Predictions of a model fitted to DFT for real and hypothetical materials (not simulated directly).

## MnSr3O5 (100) [P4cc]
ML-r²SCAN+U+rVV10 results
ionization energy: 3.62 eV

## magnesium difluoride (-111) [P1]
ML-r²SCAN+rVV10 results
ionization energy: 9.10 eV

## LaNbO4 (101) [I41/amd]
ML-r²SCAN+rVV10 results
ionization energy: 5.73 eV

## paraelectric dipotassium selenate (102)
ML-r2SCAN results
ionization energy: 6.03 eV

## BeZnTe2 (112) [P-4m2]
ML-r²SCAN+rVV10 results
ionization energy: 5.48 eV

## V3O7F (100) [Cmm2]
ML-r2SCAN results
ionization energy: 8.36 eV

## TaVO3F4 [P3m1], (10-12) surface
ML-r2SCAN results
ionization energy: 9.26 eV

## BiGaCl4 [P-4], (110) surface
ML-r²SCAN+D4 results
ionization energy: 6.74 eV

## La3YO6 [R-3], (21-34) surface
ML-r2SCAN results
ionization energy: 4.16 eV

## RaNa2F4 (100) [P4122]
ML-r2SCAN results
ionization energy: 6.55 eV

## NbLuSr2O6 double perovskite (100)
ML-r2SCAN results
ionization energy: 5.72 eV

## Eu2As2O5 [P21/c], (100) surface
ML-r2SCAN results
ionization energy: 2.73 eV

## W4Ra3BaO16 (001) [P1]
ML-r2SCAN results
ionization energy: 6.21 eV

## RuTeS [P213], (100) surface
ML-r2SCAN results
ionization energy: 5.00 eV

## Ga2InN3 (130) [Cmc21]
ML-r2SCAN results
ionization energy: 5.57 eV

## Pt3InTl2F18 (11-22) [P3m1]
ML-r2SCAN results
ionization energy: 8.00 eV

## Mg3In2Se6 [R-3m], (0001) surface
ML-r²SCAN+rVV10 results
ionization energy: 5.41 eV

## SrMnS2O8 (11-20) [R-3]
ML-r2SCAN results
ionization energy: 6.65 eV

## BiSb2Cl9 (0001) [P63/mmc]
ML-r2SCAN results
ionization energy: 7.54 eV

## Ca3Ti2V2As2O17 [Pnma], (100) surface
ML-r2SCAN results
ionization energy: 6.88 eV

## BiVO4 [I41/amd], (100) surface
ML-r2SCAN results
ionization energy: 7.64 eV

## sodium orthophosphate (10-10) [P63mc]
ML-r2SCAN results
ionization energy: 4.58 eV

## SnAl4Sb2S (102) [I-42m]
ML-r²SCAN+rVV10 results
ionization energy: 5.02 eV

## CaSeO3 [R3m], (11-20) surface
ML-r2SCAN results
ionization energy: 6.11 eV

## KIn(SH)4 [I-4], (100) surface
ML-r²SCAN+rVV10 results
ionization energy: 6.22 eV

## Hg2Zn3Mg2Te4Se3 (111) [P4/mmm]
ML-r²SCAN+D4 results
ionization energy: 5.49 eV

## cadmium pyrovanadate (10-1) [P-1]
ML-r2SCAN results
ionization energy: 7.38 eV

## Rb3SbTeSeS2 (011) [Pnma]
ML-r2SCAN results
ionization energy: 4.71 eV

## TiSiSe3 (10-11) [P-31m]
ML-r²SCAN+rVV10 results
ionization energy: 5.34 eV

## Li3BP2O8 [C2/c], (10-1) surface
ML-r2SCAN results
ionization energy: 7.02 eV

## H9C8N3O3 [P21/c], (001) surface
ML-r2SCAN results
ionization energy: 5.75 eV

## AcPrSb2Se6 (001) [P21/c]
ML-r2SCAN results
remark: 4f levels left out
ionization energy: 5.38 eV